Estimates for ideal, clean interfaces

Within ML-estimated r²SCAN+rVV10, a film of cubic CsPbF3(100) on rhombohedral Ba3P2O8(0001) is found to have a work of separation of 0.58 J/m².
Within ML-estimated r²SCAN+rVV10, C2/m Nb2Se(100) on I41md NbAs(001) is found to have a work of separation of 2.97 J/m².
Within ML-estimated r²SCAN+rVV10, a film of cubic ScS(100) on cubic MgSc2S4(110) (remark: this method failed a lab check: work of separation) is found to have a work of separation of 0.59 J/m².
Within ML-estimated r²SCAN+rVV10, I4/mcm Mo5Ge3(101) on P-31m Ta2N(10-10) is found to have a work of separation of 4.61 J/m².
Within ML-estimated r²SCAN+rVV10, a film of cubic CoGa(110) on cubic Co(111) is found to have a work of separation of 3.88 J/m².
Within ML-estimated r²SCAN+rVV10, a film of hexagonal SrPd5(11-21) on orthorhombic Ge2ON2(010) (remark: this method failed a lab check: work of separation) is found to have a work of separation of 2.42 J/m².
Within ML-estimated r²SCAN+rVV10, a film of hexagonal Zn(0001) on tetragonal Ta3B2(100) is found to have a work of separation of 3.12 J/m².
Within ML-estimated r²SCAN+rVV10, a film of tetragonal YSi2(001) on orthorhombic RuB2(110) is found to have a work of separation of 2.62 J/m².
P-3m1 TiTe2(0001) on R-3m Ba3V2O8(0001) was studied in ML-estimated r²SCAN+rVV10 (remark: this method failed a lab check: work of separation), where its work of separation equals 0.26 J/m².
Ni(001) on a Sr-terminated SrVO3(001) (cubic perovskite type) substrate was studied in ML-estimated r²SCAN+rVV10 (remark: this method has passed no lab check, and failed one on pairs that react), where its work of separation equals 1.38 J/m².
Within ML-estimated r²SCAN+rVV10, a film of trigonal Ti2O(01-11) on monoclinic TaSb2(20-1) is found to have a work of separation of 2.39 J/m².
Sc(0001) on a PdSi(011) (MnP type) substrate was studied in ML-estimated r²SCAN+rVV10 (remark: this method has passed no lab check, and failed one on pairs that react), where its work of separation equals 3.85 J/m².
Within ML-estimated r²SCAN+rVV10, Cmmm Ta5B6(010) on Cmmm Nb5B6(010) is found to have a work of separation of 6.43 J/m².
Within ML-estimated r²SCAN+rVV10, a film of tetragonal HfH2(101) on orthorhombic MoP2(010) is found to have a work of separation of 2.16 J/m².
Within ML-estimated r²SCAN+rVV10, a film of cubic Li(111) on rhombohedral AlF3(0001) (remark: this method failed a lab check: work of separation) is found to have a work of separation of 1.65 J/m².
Within ML-estimated r²SCAN+rVV10, P6/mmm LaGa2(0001) on Cmcm FeAl6(001) is found to have a work of separation of 2.36 J/m².
a film of hexagonal VB2(10-12) on tetragonal Cu2HgSiTe4(001) was studied in ML-estimated r²SCAN+rVV10 (remark: this method failed a lab check: work of separation), where its work of separation equals 2.1 J/m².
Within ML-estimated r²SCAN+rVV10, C2/m Ga2O3(100) on Cmc21 Sr2Nb2O7(010) is found to have a work of separation of 0.81 J/m².
Within ML-estimated r²SCAN+rVV10, a film of cubic Pd3Sn(111) on cubic AgBr(100) (remark: this method failed a lab check: work of separation) is found to have a work of separation of 1.05 J/m².
a film of cubic ScPtSb(110) on cubic CaF2(110) was studied in ML-estimated r²SCAN+rVV10, where its work of separation equals 0.8 J/m².
a film of tetragonal NbTe4(110) on tetragonal Gd2BiO2(101) was studied in ML-estimated r²SCAN+rVV10, where its work of separation equals 0.72 J/m².
Within ML-estimated r²SCAN+rVV10, P6/mmm CoSn(10-10) on Cmcm V2B3(010) is found to have a work of separation of 3.78 J/m².
Pt(001) on N-ended Ta2N(0001) (ε-Fe2N structure) was studied in ML-estimated r²SCAN+rVV10 (remark: this method has passed no lab check, and failed one on pairs that react), where its work of separation equals 2.8 J/m².
Within ML-estimated r²SCAN+rVV10, a film of hexagonal Cd(10-11) on rhombohedral HgIn(10-14) is found to have a work of separation of 1.18 J/m².